Approximate values from a learned model for real and hypothetical materials (not first-principles results):

GeS2Ta (P63/mmc, #194), (10-10) slab / an ML model of the study of adsorption in HSE06+D4 (starting from r²SCAN+rVV10's structures) / ΔE_S* (HSE06+D4) -1.34 eV
AsPRu (P213, #198), (100) slab / ML-DFT-r2SCAN / ΔE_NH3* (r2SCAN) -1.13 eV
SrTh3As4 (Pmmm), (010) surface / ML-RPBE / CO adsorption energy (RPBE) -0.59 eV
Mg2MnO8V2 (C2/c, #15), (021) slab / an ML model of the study of adsorption in HSE06 (starting from r²SCAN's structures) / E_ads(H) from HSE06 -0.46 eV
CeIr2P2 (I4/mmm, #139), (103) slab / ML-RPBE / COOH adsorption energy (RPBE) -0.92 eV
CsCl-type RhZn, (110) slab / ML-DFT-r2SCAN / adsorption energy E_ads of F at the r2SCAN level -0.14 eV
Al2O4Y (Cmcm, #63), (130) slab / an ML model of the study of adsorption in HSE06 (starting from r²SCAN+rVV10's structures) / E_ads(H) from HSE06 -0.85 eV
Ni2TaCu (Fm-3m), (110) surface / ML-RPBE / energy of nitrogen adsorption with the revised Perdew–Burke–Ernzerhof (RPBE) functional -1.48 eV